# Surrogate-model predictions for possibly hypothetical materials

orthorhombic Mg2CaF6 in Cmce, orthorhombic
functional: ML-hybrid DFT (HSE06)
estimated band gap: 9.33 eV

monoclinic ordered MnZnTe0.5Se1.5 in C2, monoclinic
functional: ML-G0W0 with spin-orbit coupling
estimated band gap: 2.58 eV

orthorhombic MgHg2Se2S in Cmc2_1, orthorhombic
functional: ML-hybrid DFT (HSE06)
estimated band gap: 1.31 eV

tetragonal In2TeS4 in I4/m, tetragonal
functional: ML-HSE06+D3
estimated band gap: 2.41 eV